Estimates for ideal, clean interfaces

Formula	Functional	Work of separation [J/m²]
PtSn2(110) [Fm-3m]/yttrium disilicide (101) [I41/amd] interface	surrogate r2SCAN+rVV10	1.5